Estimated by a model fitted to DFT

{"formula": "rhombohedral CuAlO2 (01-12) covered by orthorhombic FeSe2 (010)", "xc": "surrogate r2SCAN+rVV10", "work of separation (WoS) [J/m²]": 0.5}
{"formula": "rhombohedral BaSnF6 (10-10) covered by trigonal SiTe2 (01-11)", "xc": "surrogate r2SCAN+rVV10", "remark": "this method failed a lab check: work of separation", "work of separation (WoS) [J/m²]": 0.2}
{"formula": "Cu (001)–MgAl2O4 (001) interface", "xc": "surrogate r2SCAN+rVV10", "remark": "this method failed a lab check: a work of adhesion's change between two substrates", "interfacial cleavage energy [J/m²]": 0.8}
{"formula": "cubic BP (100) covered by monoclinic Pt5Se4 (001)", "xc": "surrogate r2SCAN+rVV10", "remark": "this method failed a lab check: work of separation", "work of separation (WoS) [J/m²]": 2.1}
{"formula": "I4/mcm Ta2B(211) on I4/mmm NbGa3(112)", "xc": "surrogate r2SCAN+rVV10", "work of separation (WoS) [J/m²]": 3.8}
{"formula": "Mg(0001) on BeO(11−20) (wurtzite structure)", "xc": "surrogate r2SCAN+rVV10", "remark": "this method failed a lab check: a work of adhesion's change between two substrates", "interfacial cleavage energy [J/m²]": 0.3}
{"formula": "R-3m LiPb(11-20) on P-4m2 AlInAs2(100) [zincblende (110)]", "xc": "surrogate r2SCAN+rVV10", "remark": "this method failed a lab check: work of separation", "work of separation (WoS) [J/m²]": 0.8}
{"formula": "tetragonal AgGaSe2 (110) covered by tetragonal Mn2Au (001)", "xc": "surrogate r2SCAN+rVV10", "remark": "this method failed a lab check: work of separation", "work of separation (WoS) [J/m²]": 1.8}
{"formula": "Rh (001)–Ca-terminated CaSnO3 (010) interface", "xc": "surrogate r2SCAN+rVV10", "remark": "this method failed a lab check: a work of adhesion's change between two substrates", "interfacial cleavage energy [J/m²]": 1.4}
{"formula": "Pm-3m AuZn(110) on Im-3m Mo(111)", "xc": "surrogate r2SCAN+rVV10", "work of separation (WoS) [J/m²]": 3.5}
{"formula": "tetragonal AgIn5Se8 (001) covered by hexagonal Zr (0001)", "xc": "surrogate r2SCAN+rVV10", "remark": "this method failed a lab check: work of separation", "work of separation (WoS) [J/m²]": 2.7}
{"formula": "cubic Cu3VS4 (100) covered by anti-ThCr2Si2-type Gd2BiO2 (001)", "xc": "surrogate r2SCAN+rVV10", "remark": "this method failed a lab check: work of separation", "work of separation (WoS) [J/m²]": 2.6}
{"formula": "Pm-3m TmAu(111) on P-3m1 Cs2PtC2(10-10)", "xc": "surrogate r2SCAN+rVV10", "remark": "this method failed a lab check: work of separation", "work of separation (WoS) [J/m²]": 0.6}
{"formula": "β-Ba2TiO4 (001) covered by hexagonal LiO (10-10)", "xc": "surrogate r2SCAN+rVV10", "work of separation (WoS) [J/m²]": 1}
{"formula": "Zr (0001)–LiF (001) interface", "xc": "surrogate r2SCAN+rVV10", "remark": "this method failed a lab check: a work of adhesion's change between two substrates", "interfacial cleavage energy [J/m²]": 0.5}
{"formula": "cubic CoCr2O4 (110) covered by tetragonal InGaAs2 (100) [zincblende (110)]", "xc": "surrogate r2SCAN+rVV10", "work of separation (WoS) [J/m²]": 1.3}
{"formula": "trigonal MgBr2 (0001) covered by cubic V3Si (100)", "xc": "surrogate r2SCAN+rVV10", "remark": "this method failed a lab check: work of separation", "work of separation (WoS) [J/m²]": 0.5}
{"formula": "monoclinic LaNbO4 (010) covered by fcc Rh (111)", "xc": "surrogate r2SCAN+rVV10", "remark": "this method failed a lab check: work of separation", "work of separation (WoS) [J/m²]": 1.1}
{"formula": "α-Pt2Si (112) covered by cubic TiN (100)", "xc": "surrogate r2SCAN+rVV10", "work of separation (WoS) [J/m²]": 1.8}
{"formula": "tetragonal NbAs (103) covered by cubic LaPb3 (100)", "xc": "surrogate r2SCAN+rVV10", "work of separation (WoS) [J/m²]": 1.6}
{"formula": "Pm-3m NiAl(110) on P63/mmc Cd(10-10)", "xc": "surrogate r2SCAN+rVV10", "work of separation (WoS) [J/m²]": 1.7}
{"formula": "P42/mnm RuO2(101) on P63/mmc Tc(10-10)", "xc": "surrogate r2SCAN+rVV10", "work of separation (WoS) [J/m²]": 3.9}
{"formula": "Pm-3m SmRh(110) on F-43m InP(110)", "xc": "surrogate r2SCAN+rVV10", "remark": "this method failed a lab check: work of separation", "work of separation (WoS) [J/m²]": 2}
{"formula": "hexagonal LaBr3 (11-20) covered by half-Heusler YPtSb (100)", "xc": "surrogate r2SCAN+rVV10", "work of separation (WoS) [J/m²]": 0.6}